## hexagonal Nb3Te4(10-10)/B1 cadmium oxide (100) stack
ML-r2SCAN+rVV10 with HSE06 band edges results
remark: this method failed a lab check
electron Schottky barrier: -0.95 eV

## trigonal zirconium ditelluride (0001)/cubic aluminum arsenide (100) stack
ML-r2SCAN+rVV10 with HSE06 band edges results
remark: this method failed a lab check
electron Schottky barrier: 1.63 eV

## cubic ScPt(110)/α-GaF3(0001) stack
ML-r2SCAN+rVV10 with HSE06 band edges results
remark: this method failed a lab check
electron Schottky barrier: 0.99 eV

## hexagonal scandium diboride (10-11)/monoclinic scandium tantalate (010) stack
ML-r2SCAN+rVV10 with HSE06 band edges results
remark: this method failed a lab check
electron Schottky barrier: 1.11 eV